{"formula": "amorphous Si22.1Al12.3Y8.1O23N34.5", "xc": "ML-r2SCAN", "remark": "a learned potential made the glass", "εs": 11}
{"formula": "amorphous Zn60Ga25Si15 oxide", "xc": "ML-r2SCAN", "remark": "a learned potential made the glass", "εs": 11}
{"formula": "amorphous As-S-Sb-Se (28 at.% S, 14 at.% Sb and 12 at.% Se, balance As)", "xc": "ML-r2SCAN", "remark": "a learned potential made the glass", "εs": 15}
{"formula": "amorphous Al22.7Si13Hf6.3O29N29", "xc": "ML-r2SCAN", "remark": "a learned potential made the glass", "εs": 11}
{"formula": "amorphous Al48B44Si8 oxide", "xc": "ML-r2SCAN", "remark": "a learned potential made the glass", "εs": 5.7}
{"formula": "amorphous Te-La-O (cation ratio Te:La = 88:12)", "xc": "ML-r2SCAN", "remark": "a learned potential made the glass", "εs": 22}
{"formula": "amorphous Zr59Ge41 oxide", "xc": "ML-r2SCAN", "remark": "a learned potential made the glass", "εs": 16}
{"formula": "amorphous Hf-La-Al-O (cation ratio Hf:La:Al = 47:32:21)", "xc": "ML-r2SCAN", "remark": "a learned potential made the glass", "εs": 19}
{"formula": "amorphous Sn-Zn-Ge-O (cation ratio Sn:Zn:Ge = 60:32:8)", "xc": "ML-r2SCAN", "remark": "a learned potential made the glass", "εs": 14}
{"formula": "amorphous Al52Cu48 oxide", "xc": "ML-r2SCAN", "remark": "a learned potential made the glass", "εs": 10}
{"formula": "amorphous Pb73Ta27 oxide", "xc": "ML-r2SCAN", "remark": "a learned potential made the glass", "εs": 22}
{"formula": "amorphous Te-Sb-As (32 at.% Sb and 11 at.% As, balance Te)", "xc": "ML-r2SCAN", "remark": "a learned potential made the glass", "εs": 42}
{"formula": "amorphous As20Ge34Te46", "xc": "ML-r2SCAN", "remark": "a learned potential made the glass", "εs": 25}
{"formula": "amorphous Cr53P23Ga21Y3 oxynitride with 72% N", "xc": "ML-r2SCAN", "remark": "a learned potential made the glass", "εs": 15}
{"formula": "amorphous Ta60Al32Ti8 oxide", "xc": "ML-r2SCAN", "remark": "a learned potential made the glass", "εs": 15}
{"formula": "amorphous In-Ga-Ge-O (cation ratio In:Ga:Ge = 46:42:12)", "xc": "ML-r2SCAN", "remark": "a learned potential made the glass", "εs": 13}